N2 S2 Si2 Sr1 (space group C2/c, #15), N_S by ML-r²SCAN with HSE06 band edges (remark: further charges may be stable) => donor level (+1/0) above Ev 0.43 eV
Al2 S1 Si1 (space group I-42d, #122), S_Al by ML-DFT-HSE06 (remark: further charges may be stable) => donor level (+1/0) above Ev 0.37 eV
a-Ta0.94Zr0.06O2.47 by ML-r²SCAN with HSE06's shift (remark: a learned potential made the glass; this method failed a lab check) => predicted Tauc gap 4.67 eV
Cl6 K2 Np1 (space group C2/m, #12) by ML-r²SCAN+rVV10 => valence-band hole effective mass 16.2 m_0
Fe12 P7 Pr2 (space group P3, #143), (10-10) face by ML-DFT-r2SCAN => work function Φ 3.67 eV
GaAs0.3125Sb0.6875/Al0.5625Ga0.4375As on InP(001) by ML-HSE06 with spin–orbit coupling (remark: this method failed a lab check) => conduction band offset (Al0.5625Ga0.4375As relative to GaAs0.3125Sb0.6875) 0.13 eV
a-Mg0.83Ba0.17O by ML-r²SCAN+rVV10 (remark: a learned potential made the glass) => density ρ 3.64 g/cm3
As1 Au15 Ba4 Bi1 Rh1 (space group Pm, #6), (201) face by ML-RPBE => surface energy σ 0.42 J/m^2
Be1 Os1 W1 (space group Pnma, #62) by ML-DFT-r2SCAN => bulk modulus B0 302 GPa
LiSr3OsO6 (space group R-3c) by ML-DFT-r2SCAN => shear elastic modulus 55 GPa
B1 Ga1 Nd2 Sb4 (space group R-3m, #166) by ML-r²SCAN+rVV10 => shear elastic modulus 27.2 GPa
Ca1 Ni1 Si2 (space group Cmcm, #63) by ML-DFT-r2SCAN => bulk modulus B0 100 GPa
BaNi electrode on a-HfSiO4 by ML-DFT-r2SCAN (remark: a learned potential made the glass) => work of separation W_sep without relaxation 2.03 J/m^2
Al2 Cu4 Mg3 (space group C2/m, #12), (20-1) face by ML-DFT-r2SCAN => surface energy σ 1.15 J/m^2
CoZn electrode on a-SiO2 by ML-DFT-r2SCAN (remark: a learned potential made the glass; this method failed a lab check) => effective workfunction Φ_eff 3.88 eV
orthorhombic BaSiO3 (001)/orthorhombic Ba3GeO (010) heterointerface by ML-r²SCAN+rVV10 with HSE06 band edges => valence band offset (BaSiO3 relative to Ba3GeO) -4.82 eV
Bi12 O20 Pd1 (space group P21/c, #14) by ML-r²SCAN+U and PBEsol+U => ε(0) 48.3
Ca6Sb2AsP (space group P21/c), W on Sb's site by ML-DFT-HSE06 (remark: further charges may be stable) => donor level (+1/0) above Ev 0.66 eV
Cd5 Se4 Te1 (space group I-4m2, #119) by ML-r²SCAN+rVV10 (remark: without LO-TO splitting) => highest phonon wavenumber at q = 0 (without LO–TO splitting) 194 cm^-1
AuGeS2 (space group P21/c), temperature: 300 by ML-r²SCAN+rVV10 => Tr(κL)/3 of the isotopically pure material at room temperature (BTE, r2SCAN functional) 1.08 W m⁻¹ K⁻¹
La1 Li1 S2 (space group C2/m, #12) by ML-r²SCAN+rVV10 => shear elastic modulus 24.9 GPa
Ag1 Al1 Cu1 Hg1 Se4 (space group I-4, #82) by ML-r²SCAN+rVV10 => bulk modulus B0 63 GPa
Ba1 O4 Rb2 Si1 (space group P213, #198) by ML-TASK => predicted energy gap 5.97 eV
hexagonal Nb4AlC3 (0001)/cubic Ni (110) stack by ML-r²SCAN+rVV10 (remark: this method failed a lab check) => work of interfacial separation 4.60 J/m^2
interface between ZrN and GaN (10-10) by ML-r²SCAN with HSE06 band edges (remark: this method failed a lab check) => n-SBH 0.53 eV
Ag7 F1 Se3 (space group Cmm2, #35) by ML-DFT-r2SCAN => ωp 1.03 eV
As2 Be2 Ge2 Ni9 (space group Fmm2, #42) by ML-DFT-r2SCAN => bulk modulus B0 171 GPa
Al9 In3 S1 Te18 (space group P1, #1), (11-1) face by ML-r²SCAN+rVV10 => surface energy σ 0.44 J/m^2
Hf3 Na1 O18 Sc5 Si2 (space group C2/c, #15) by ML-DFT-r2SCAN => shear elastic modulus 61 GPa
amorphous Al37S63 by ML-r²SCAN with HSE06's shift (remark: a learned potential made the glass; this method failed a lab check) => predicted Tauc gap 3.45 eV
orthorhombic YGe (010)/cubic InP (100) stack by ML-r²SCAN+rVV10 (remark: this method failed a lab check) => work of interfacial separation 1.91 J/m^2
S3 Tl2 (space group C2/c, #15), (10-1) face, from the bulk band edges by ML-DFT-HSE06 => valence band maximum below the vacuum level 4.98 eV